Estimated by a model fitted to DFT

LaMg₂(111) (Fd3̄m) deposited on CoSi(111) (P2₁3) by surrogate r2SCAN+rVV10 => work per unit area to separate the interface into two free surfaces 3.74 J m⁻²
PtO₂(010) (Pnnm) deposited on Ge(110) (Fd3̄m) by surrogate r2SCAN+rVV10 => work per unit area to separate the interface into two free surfaces 3.07 J m⁻²
CuAu(101)–Pb-terminated tetragonal perovskite-type PbTiO₃(100) interface by surrogate r2SCAN+rVV10 (remark: this method failed a lab check: a work of adhesion's change between two substrates) => reversible work per unit area to separate the interface into two free surfaces 0.73 J m⁻²
YAg(111) (Pm3̄m) deposited on TaMoN(001) (P4/nmm) by surrogate r2SCAN+rVV10 => work per unit area to separate the interface into two free surfaces 1.74 J m⁻²
BaSrTi₂O₆(110) (I4mm) [perovskite (100)] deposited on LiBr(100) (Fm3̄m) by surrogate r2SCAN+rVV10 => work per unit area to separate the interface into two free surfaces 0.95 J m⁻²
ZrN(100) (Fm3̄m) deposited on Nb₂C(100) (Pnma) by surrogate r2SCAN+rVV10 => work per unit area to separate the interface into two free surfaces 3.35 J m⁻²
Co₂MnGe(110) (Fm3̄m) deposited on SrZnO₂(100) (Pnma) by surrogate r2SCAN+rVV10 (remark: this method failed a lab check: work of separation) => work per unit area to separate the interface into two free surfaces 1.32 J m⁻²
P42/mnm TaO2(100) on P63/mmc CuS(0001) by surrogate r2SCAN+rVV10 => work per unit area to separate the interface into two free surfaces 0.52 J m⁻²
Nb₅N₆(0001) (P6₃/mcm) deposited on MgV₂O₆(101̄) (C2/m) by surrogate r2SCAN+rVV10 (remark: this method failed a lab check: work of separation) => work per unit area to separate the interface into two free surfaces 2.43 J m⁻²
Bi₂Al₄O₉(100) (Pbam) deposited on Cu₂CdSnS₄(001) (I4̄2m) by surrogate r2SCAN+rVV10 => work per unit area to separate the interface into two free surfaces 0.44 J m⁻²
LaRhO₃(110) (Pnma) deposited on MgB₉N(0001) (R3̄m) by surrogate r2SCAN+rVV10 => work per unit area to separate the interface into two free surfaces 2.5 J m⁻²
Cmcm CaTi2O4(001) on Pn-3m SiC2N4(100) by surrogate r2SCAN+rVV10 (remark: this method failed a lab check: work of separation) => work per unit area to separate the interface into two free surfaces 2.01 J m⁻²
Ba₃SnO(110) (Pm3̄m) deposited on CuGaSe₂(110) (I4̄2d) by surrogate r2SCAN+rVV10 (remark: this method failed a lab check: work of separation) => work per unit area to separate the interface into two free surfaces 1.28 J m⁻²
Nb₃Al₂C(110) (P4₁32) deposited on Pd(110) (Fm3̄m) by surrogate r2SCAN+rVV10 => work per unit area to separate the interface into two free surfaces 4.89 J m⁻²
YB₂(101̄1) (P6/mmm) deposited on LaSe(100) (Fm3̄m) by surrogate r2SCAN+rVV10 => work per unit area to separate the interface into two free surfaces 1.31 J m⁻²
NbC(100) (Fm3̄m) deposited on Ir₃Si(001) (I4/mcm) by surrogate r2SCAN+rVV10 => work per unit area to separate the interface into two free surfaces 4 J m⁻²